compound, space group, system, functional, remark, result
Tm3C2Sb(0001) surface, No. 194, -, ML-DFT (r2SCAN), -, work function 4.82 eV
In2TiBrF5, No. 44, -, ML-r2SCAN+U+rVV10, -, CBM effective mass 9.5 m_0
a-B2La2O7/InAs, -, -, ML-r2SCAN with hybrid band edges, a learned potential made the glass; this method failed a lab check, conduction band offset of the insulator with respect to the semiconductor 4.13 eV
calcium lanthanum rhodium arsenide (CaLaRh5As2), No. 123, (103) surface plane, ML-DFT (r2SCAN), -, work function 3.80 eV
β-Al0.5In0.25Ga1.25O3/β-AlGaO3 on β-Al1.25In0.25Ga0.5O3(001), -, -, an ML model of a dielectric-dependent hybrid with spin–orbit coupling, this method failed a lab check, conduction band offset of the second layer with respect to the first layer 0.77 eV
yttrium bismuth oxide (Y3BiO3), No. 12, "Nb_Y defect, under the most favorable growth conditions for the defect", ML-r2SCAN with HSE06 band edges, further charges may be stable, formation energy with the Fermi level at midgap 1.61 eV
strontium iron boride (SrFe5B2), No. 71, -, ML-DFT (r2SCAN), -, intraband plasma frequency 3.30 eV
zirconium aluminum nitride (Zr5Al3N), No. 193, -, ML-DFT (r2SCAN), -, G-modulus 77 GPa
Cs7Sc8SbSe18(331) surface, No. 12, -, ML-r2SCAN+rVV10, -, ionization energy 4.41 eV
chromium selenide (Cr3Se8), No. 148, (4-3-11) surface plane, ML-DFT (r2SCAN), -, work function 5.38 eV
LaCrO3 (lanthanum chromium oxide), No. 221, La_Cr defect, ML-DD-RSH-CAM, further charges may be stable, (+/0) level relative to the valence band maximum 1.10 eV
intermetallic Y2RhSn4, No. 47, -, ML-DFT (r2SCAN), -, intraband plasma frequency 3.59 eV
calcium zinc tin sulfide (CaZnSnS4), No. 91, -, ML-r2SCAN+rVV10, -, predicted VBM–CBM gap 1.20 eV
calcium silver bismuth sulfide (CaAgBi2S5), No. 12, -, ML-hybrid DFT (HSE06), -, predicted VBM–CBM gap 0.00 eV
CaGa2, P63/mmc, (10-12) surface, ML-r2SCAN+rVV10, -, work function 3.31 eV
"a-HfSiO4–crystalline Co3Ta interface, with 4.5 O/nm² at the interface", -, -, ML-DFT (r2SCAN), a learned potential made the glass; this method failed a lab check, effective workfunction Φ_eff 4.79 eV